Task: estimate the ML-r2SCAN+U result for cubic Rb<sub>2</sub>NaWF<sub>6</sub> (space group Fm-3m).
Answer: formation energy from the elements -2.96 eV/atom

Q: What does ML-r2SCAN and r2SCAN+rVV10 give for orthorhombic Ba<sub>3</sub>Sb<sub>2</sub>O (space group Pbam)?
A: The static k value is 16.7.

Q: What does ML-r2SCAN meta-GGA give for monoclinic Ti<sub>8</sub>FeMo<sub>2</sub> (space group C2/m)?
A: The plasma energy is 2.36 eV.

Q: What does ML-r2SCAN with HSE06's shift give for non-crystalline aluminum tin zinc tungsten oxide (Al<sub>0.37</sub>Sn<sub>0.25</sub>Zn<sub>0.24</sub>W<sub>0.14</sub>O<sub>1.715</sub>) (remark: a learned potential made the glass; this method failed a lab check)?
A: The estimated Tauc optical gap is 3.89 eV.

Q: What does ML-HSE06 hybrid DFT give for monoclinic La<sub>4</sub>BiTe<sub>2</sub>S (space group P2/m)?
A: The estimated energy gap is 0.00 eV.

Task: estimate the ML-r2SCAN meta-GGA result for orthorhombic KB<sub>4</sub>CN<sub>3</sub> (space group Pnma).
Answer: clamped-ion permittivity ε<sub>∞</sub> computed with the r2SCAN functional 4.49

Task: estimate the ML-HSE06 + spin-orbit coupling result for the interface of ZnS<sub>1−x</sub>Te<sub>x</sub> (x = 0.75) with MgSe<sub>1−x</sub>Te<sub>x</sub> (x = 0.125), pseudomorphic on GaSb(001) (remark: this method failed a lab check).
Answer: ΔE<sub>c</sub> (second layer relative to the first layer) 0.20 eV

Q: What does ML-r2SCAN+rVV10 give for trigonal Sr<sub>2</sub>TeF<sub>2</sub> (space group P-3m1)?
A: The hole effective mass m<sub>h</sub>* is 1.03 m₀.

Task: estimate the ML-HSE06 + spin-orbit coupling result for the interface of InAs<sub>1−x</sub>P<sub>x</sub> (x = 0.4375) with Al<sub>x</sub>Ga<sub>1−x</sub>Sb (x = 0.5), pseudomorphic on InP(001) (remark: this method failed a lab check).
Answer: ΔE<sub>c</sub> (second layer relative to the first layer) 0.85 eV

Task: estimate the ML-r2SCAN meta-GGA result for trigonal TlBiW<sub>2</sub>O<sub>8</sub> (space group P-3m1).
Answer: electron band mass 1.39 m₀

Q: What does ML-r2SCAN meta-GGA give for triclinic Na<sub>3</sub>LiMoO<sub>5</sub> (space group P-1) (remark: without LO-TO splitting)?
A: The highest phonon wavenumber at q = 0 (without LO–TO splitting) is 822 1/cm.

Task: estimate the ML-r2SCAN+U+rVV10 result for monoclinic CaTl<sub>2</sub>Cl<sub>8</sub> (space group C2/c).
Answer: formation energy from the elements -1.36 eV/atom

Q: What does ML-r2SCAN meta-GGA give for non-crystalline SiYON (30.5 at.% Si, 8.1 at.% Y, 38.1 at.% O and 23.3 at.% N) (remark: a learned potential made the glass)?
A: The estimated bandgap with tail states is 3.55 eV.

Q: What does ML-r2SCAN with HSE06's shift give for non-crystalline Se-Bi-Ge (27 at.% Bi and 7 at.% Ge, balance Se) (remark: a learned potential made the glass; this method failed a lab check)?
A: The estimated Tauc optical gap is 1.38 eV.

Task: estimate the ML-r2SCAN meta-GGA result for Na2CdBe2F8 (space group R-3m).
Answer: incompressibility 58 GPa

Q: What does ML-r2SCAN+rVV10 with HSE06 band edges give for orthorhombic TiGe<sub>2</sub>(111)/orthorhombic PbZrO<sub>3</sub>(001) (remark: this method failed a lab check)?
A: The E<sub>c</sub> − E<sub>F</sub> at the interface is 1.12 eV.

Q: What does ML-r2SCAN meta-GGA give for La2Au4InN3 (space group P-4m2)?
A: The shear modulus μ is 29.8 GPa.

Q: What does ML-r2SCAN meta-GGA give for tetragonal TiGe<sub>3</sub>Zn<sub>2</sub> (space group P4/mmm)?
A: The estimated energy gap is 0.00 eV.

Task: estimate the ML-r2SCAN, from the Fermi surface result for Y4SSe3 (space group P63/mmc).
Answer: mean intraband plasma frequency 2.94 eV

Task: estimate the ML-r2SCAN+rVV10 result for triclinic C<sub>6</sub>H<sub>6</sub>ClCuNO<sub>3</sub> (space group P-1).
Answer: shear modulus μ 8.9 GPa

Q: What does ML-DFT (PBEsol) give for rhombohedral Hf<sub>3</sub>NbZn<sub>8</sub> (space group R3m)?
A: The formation energy from the elements is -0.24 eV/atom.

Task: estimate the ML-r2SCAN+rVV10 with HSE06 band edges result for the wolframite InNbO<sub>4</sub>(110)/fluorite CaF<sub>2</sub>(110) heterointerface.
Answer: ΔE<sub>v</sub> (film relative to the substrate) 2.08 eV

Task: estimate the ML-r2SCAN meta-GGA result for a neutral vacant Mn site in orthorhombic Mn<sub>4</sub>Cr<sub>3</sub>Fe<sub>8</sub>Ru<sub>3</sub> (space group F222) (in the manganese-rich limit).
Answer: formation energy 1.72 eV

Q: What does ML-r2SCAN+rVV10 with HSE06 band edges give for monolayer α-In2Se3 (octahedral In down) on Co(10-10) (remark: this method failed a lab check)?
A: The E<sub>c</sub> − E<sub>F</sub> at the interface is -0.16 eV.